Machine-learning estimates (not first-principles results).

Y₃Co₂Si₃ in Cmcm by ML-r²SCAN → unscreened free-carrier plasma energy ħω_p 2.1 eV
Nb₃GaC in Cmcm by ML-r²SCAN → unscreened free-carrier plasma energy ħω_p 3.3 eV